Approximate values from a learned model for real and hypothetical materials.

Q: What does an ML model of a dielectric-dependent hybrid+SOC give for SrZr0.25Hf0.75O3/BaTiO3 on Sr0.5Ca0.5GeO3(001) (remark: this method failed a lab check)?
A: The electron barrier from the first layer into the second is -2.18 eV.

Q: What does ML-DFT-r2SCAN give for RhCoTi2 (Fm-3m, #225) (remark: without LO-TO splitting)?
A: The highest zone-center phonon frequency is 258 cm⁻¹.